Machine-learning estimates, not calculations

[estimated r2SCAN+rVV10] R3m InSe(0001) on Pmn21 Cu2ZnSiS4(010): work of interfacial separation = 0.26 J/m²
[estimated r2SCAN+rVV10] Cmcm YGe3(010) on Fd-3m ScNi2(100): work of interfacial separation = 3.12 J/m²
[estimated r2SCAN+rVV10] Mg(0001) on top of Pd2Si(0001) (remark: this method has passed no lab check, and failed one on pairs that react): work of separation (WoS) = 2.42 J/m²
[estimated r2SCAN+rVV10] NiBr2(0001) on Nd2O2Se(01-11): work of interfacial separation = 0.37 J/m²